ML-HSE06 predicts that La on Ca's site in CaZn3O4 [Cm] (remark: further charges may be stable) has a transition level above valence band (0/-1) of 3.43 eV. ML-r²SCAN+rVV10 with HSE06 band edges gives I-42m Cu2CdSnS4(001) on Fm-3m PbS(110) a valence offset (film less substrate) of -0.44 eV. an ML model of a dielectric-dependent hybrid+SOC gives the KTaO<sub>3</sub>/SrHfO<sub>3</sub> heterojunction, strained to NdScO<sub>3</sub> (001) (remark: this method failed a lab check) an electron barrier from the first layer into the second of 2.35 eV. ML-r²SCAN+rVV10 with HSE06 band edges predicts that Fd-3m Ti2C(100) on Pm-3m KMgF3(100) (remark: this method failed a lab check) has an electron barrier of 2.80 eV. an ML model of the study of adsorption in HSE06 (starting from r²SCAN+rVV10's structures) gives a (010) slab of bismuth titanium oxide Bi<sub>7</sub>Ti<sub>3</sub>O<sub>2</sub> [Cmmm] an adsorption energy of CO by HSE06 of -0.24 eV. ML-r²SCAN+rVV10 gives the tetragonal ZnGeAs<sub>2</sub>(101)/polar orthorhombic ZrO<sub>2</sub>(110) interface (remark: this method failed a lab check) a work of separation of 0.88 J/m². ML-r²SCAN predicts that zinc oxalate [P1] has a static dielectric constant of 6.54. ML-r²SCAN gives Y6Mg3La [R-3m] a formation energy of -0.01 eV/atom.